# Estimates from a network trained on simulations for materials that may not exist (not first-principles results)

1. TaNb2Be2 (space group P4/mbm): ML-r²SCAN rms Fermi velocity 4.0 ×10⁵ m/s
2. orthorhombic Ag2RaAsS4 (space group I222, orthorhombic): ML-r²SCAN rms Fermi velocity 2.6 ×10⁵ m/s
3. cubic AuCoZn6 (space group Pm-3, cubic): ML-r²SCAN rms Fermi velocity 5.3 ×10⁵ m/s
4. Ag3GeSi5 (space group P2/m): ML-r²SCAN rms Fermi velocity 6.2 ×10⁵ m/s
5. tetragonal CuNi3Sr2Sb4 (space group P-4m2, tetragonal): ML-r²SCAN rms Fermi velocity 5.4 ×10⁵ m/s
6. rhombohedral Y5Sn3Se8 (space group R-3m, rhombohedral): ML-r²SCAN rms Fermi velocity 6.1 ×10⁵ m/s
7. monoclinic SnAuCu2Te4 (space group C2/c, monoclinic): ML-r²SCAN rms Fermi velocity 4.6 ×10⁵ m/s
8. hexagonal Zr7B6CN2 (space group P-62m, hexagonal): ML-r²SCAN rms Fermi velocity 4.3 ×10⁵ m/s
9. La4ScAl3CdCo2 (space group F-43m): ML-r²SCAN rms Fermi velocity 2.3 ×10⁵ m/s
10. trigonal Pd10Cu6Ti2Sr (space group P321, trigonal): ML-r²SCAN rms Fermi velocity 3.6 ×10⁵ m/s
11. orthorhombic AgGeTe2 (space group Pmn21, orthorhombic): ML-r2SCAN+rVV10 rms Fermi velocity 5.8 ×10⁵ m/s
12. orthorhombic Zn3CuBa4 (space group Pmm2, orthorhombic): ML-r²SCAN rms Fermi velocity 3.3 ×10⁵ m/s
13. orthorhombic Au13Cu3 (space group Amm2, orthorhombic): ML-r²SCAN rms Fermi velocity 12 ×10⁵ m/s
14. Sc6Ga2OSe (space group I4/mmm): ML-r²SCAN rms Fermi velocity 2.5 ×10⁵ m/s
15. Ti4Mo2Nb (space group P-1): ML-r²SCAN rms Fermi velocity 2.6 ×10⁵ m/s
16. rhombohedral PtNi8Sc3 (space group R3m, rhombohedral): ML-r²SCAN rms Fermi velocity 2.1 ×10⁵ m/s